Crystal; Symmetry; Case; Theory; Remark; Result
MgHfF6; R-3; F on Mg's site, in the growth that favours it most; ML-r2SCAN with HSE06 band edges; further charges may be stable; formation energy with Fermi level in mid gap 0.66 eV
ZnAlAsS; No. 160; Si-for-As substitution, at the defect's most favorable μ limit; ML-r2SCAN with HSE06 band edges; further charges may be stable; formation energy with Fermi level in mid gap 0.94 eV
Y3SbO6; No. 146; Sb on the Y site, at the defect's most favorable μ limit; ML-r2SCAN with HSE06 band edges; further charges may be stable; formation energy with Fermi level in mid gap 0.71 eV
Y2Ge2O7 (yttrium pyrogermanate); No. 227; N-for-O substitution; an ML model of the study of a defect (r2SCAN, against HSE06's band edges); further charges may be stable; defect's formation energy in mid-gap, under the growth that favours it 2.75 eV
CaFe2O4-type strontium indate; -; H interstitial, at the defect's most favorable μ limit; ML-r2SCAN with HSE06 band edges; further charges may be stable; formation energy with Fermi level in mid gap 0.03 eV
ZnGa2SiAs4; No. 121; Bi-for-Si substitution, at the defect's most favorable μ limit; ML-r2SCAN with HSE06 band edges; further charges may be stable; formation energy with Fermi level in mid gap 1.60 eV
Ti3PtO8; No. 21; Pt vacancy, at the defect's most favorable μ limit; ML-r2SCAN with HSE06 band edges; further charges may be stable; formation energy with Fermi level in mid gap 3.95 eV
InGa3N4; P3m1; interstitial Ni, in the growth that favours it most; ML-r2SCAN with HSE06 band edges; further charges may be stable; formation energy with Fermi level in mid gap 3.24 eV
GaGeO3; No. 162; F-for-O substitution; an ML model of the study of a defect (r2SCAN, against HSE06's band edges); further charges may be stable; defect's formation energy in mid-gap, under the growth that favours it 0.41 eV
KS2O3; Cc; N on O's site, in the growth that favours it most; ML-r2SCAN with HSE06 band edges; further charges may be stable; formation energy with Fermi level in mid gap 3.42 eV
BeCN2; No. 36; H interstitial; an ML model of the study of a defect (r2SCAN, against HSE06's band edges); further charges may be stable; defect's formation energy in mid-gap, under the growth that favours it 1.46 eV
ordered Ga0.8Al0.2Sb; No. 160; C-for-Sb substitution, at the defect's most favorable μ limit; ML-r2SCAN+rVV10 with HSE06 band edges; further charges may be stable; formation energy with Fermi level in mid gap 1.93 eV
BiInO3 (bismuth indate); No. 147; Ir-for-Bi substitution, at the defect's most favorable μ limit; ML-r2SCAN with HSE06 band edges; further charges may be stable; formation energy with Fermi level in mid gap 1.95 eV
MgMn2Se3; No. 43; Sb-for-Se substitution; an ML model of the study of a defect (r2SCAN, against HSE06's band edges, with one trapped carrier's self-interaction removed); further charges may be stable; defect's formation energy in mid-gap, under the growth that favours it 1.48 eV
VSbO4 (vanadium antimonate); No. 52; Cl-for-O substitution, at the defect's most favorable μ limit; ML-r2SCAN with HSE06 band edges; further charges may be stable; formation energy with Fermi level in mid gap 1.21 eV
LiSr2O2Cl; R-3m; Li on Sr's site, in the growth that favours it most; ML-r2SCAN with HSE06 band edges; further charges may be stable; formation energy with Fermi level in mid gap 0.51 eV
Ca2Al3Si7Te3S10; P-3m1; Si vacancy, in the growth that favours it most; ML-r2SCAN with HSE06 band edges; further charges may be stable; formation energy with Fermi level in mid gap 1.60 eV
Y3InS6; No. 146; Y interstitial, at the defect's most favorable μ limit; ML-r2SCAN with HSE06 band edges; further charges may be stable; formation energy with Fermi level in mid gap 0.59 eV
HfSn2S6; No. 162; Sb-for-Sn substitution; an ML model of the study of a defect (r2SCAN+rVV10, against HSE06's band edges, with one trapped carrier's self-interaction removed); further charges may be stable; defect's formation energy in mid-gap, under the growth that favours it 0.11 eV
TeO2 (tellurium dioxide); No. 61; Cl-for-O substitution, at the defect's most favorable μ limit; ML-r2SCAN+rVV10 with HSE06 band edges; further charges may be stable; formation energy with Fermi level in mid gap 1.18 eV
ordered Mg0.4Cd0.6Te0.2S0.8; No. 119; Cr-for-Cd substitution; an ML model of the study of a defect (r2SCAN+rVV10, against HSE06's band edges, with one trapped carrier's self-interaction removed); further charges may be stable; defect's formation energy in mid-gap, under the growth that favours it 0.91 eV
SnZrHf2O8; P2; Zr on Sn's site, in the growth that favours it most; ML-r2SCAN with HSE06 band edges; further charges may be stable; formation energy with Fermi level in mid gap -0.16 eV
BaTa2V2Zn2O13; No. 2; O vacancy, at the defect's most favorable μ limit; ML-r2SCAN with HSE06 band edges; further charges may be stable; formation energy with Fermi level in mid gap 0.35 eV
cotunnite-type calcium fluoride; -; Pm-for-Ca substitution, at the defect's most favorable μ limit; ML-r2SCAN with HSE06 band edges; further charges may be stable; formation energy with Fermi level in mid gap -2.12 eV
alpha-bismuth arsenate; -; N-for-O substitution, at the defect's most favorable μ limit; ML-r2SCAN with HSE06 band edges; further charges may be stable; formation energy with Fermi level in mid gap 2.89 eV
ZnSb2; No. 33; Sn-for-Sb substitution, at the defect's most favorable μ limit; ML-r2SCAN with HSE06 band edges; further charges may be stable; formation energy with Fermi level in mid gap 0.39 eV
GdAc3O6; C2; Ac vacancy, in the growth that favours it most; ML-r2SCAN with HSE06 band edges; further charges may be stable; formation energy with Fermi level in mid gap 2.32 eV
CsSnSe3; P-1; F on Se's site, in the growth that favours it most; ML-r2SCAN+rVV10 with HSE06 band edges; further charges may be stable; formation energy with Fermi level in mid gap 0.79 eV
ordered CdTe0.75Se0.25; No. 160; C interstitial, at the defect's most favorable μ limit; ML-r2SCAN+rVV10 with HSE06 band edges; further charges may be stable; formation energy with Fermi level in mid gap 4.95 eV
BeS (beryllium sulfide); No. 216; Re-for-S substitution, at the defect's most favorable μ limit; ML-r2SCAN with HSE06 band edges; further charges may be stable; formation energy with Fermi level in mid gap 4.07 eV
Cu2ZnSiTe2S2; Fmm2; Ga on Zn's site, in the growth that favours it most; ML-r2SCAN with HSE06 band edges; further charges may be stable; formation energy with Fermi level in mid gap 0.77 eV
Cu2InAlTe4; I-4; Fe on Cu's site; an ML model of the study of a defect (r2SCAN+rVV10, against HSE06's band edges); further charges may be stable; defect's formation energy in mid-gap, under the growth that favours it 0.74 eV